Surrogate-model predictions

With ML-predicted HSE06, we obtain for a V_Al vacancy beside substitutional C on the Al sublattice in θ-Al2O3 an energy released by the reaction C_Al(+1) + v_Al(-1) → C_Al–v_Al(0) of 1.38 eV.
Calculations on the N_C-Te_Si complex in 4H-SiC with ML-estimated HSE06 yield a binding energy (positive if they attract) (between neutral defects) of 1.37 eV.
Calculations on C on O's site next to Fe on Hf's site in ferroelectric orthorhombic HfO2 with ML-HSE06 yield a binding energy (positive if they attract) (C_O(0) + Fe_Hf(-1) → C_O–Fe_Hf(-1)) of 1.31 eV.
Calculations on a vacancy on the O sublattice as a nearest neighbour of one Sb atom in place of a host Ga atom in beta-Ga2O3 (space group C2/m) with ML-predicted HSE06 yield a binding energy (positive if they attract) (Sb_Ga(+1) + v_O(0) → Sb_Ga–v_O(+1)) of 1.14 eV.
With ML-estimated HSE06, we obtain for the Lu_Sn-H_i complex in rutile SnO2 (remark: shallow levels aren't counted) a +1/0 ionization level above the VBM of 0.37 eV.
With estimated HSE06, we obtain for a complex of yttrium in place of one gallium atom and an extra, interstitial oxygen atom in wurtzite GaN (space group P63mc) a E_B (neutral) of 0.54 eV.
With ML-predicted HSE06, we obtain for Ca at a site normally held by Zr adjacent to Cr at an interstitial site in monoclinic ZrO2 (space group P21/c) (remark: shallow levels aren't counted) a +1/0 ionization level above the VBM of 2.44 eV.
Calculations on the nearest-neighbour configuration of a single Zr atom replacing Si and a single Li atom replacing Si in α-quartz SiO2 with surrogate HSE06 (remark: shallow levels aren't counted) yield a charge transition level (+1/0) below the conduction band minimum of 6.21 eV.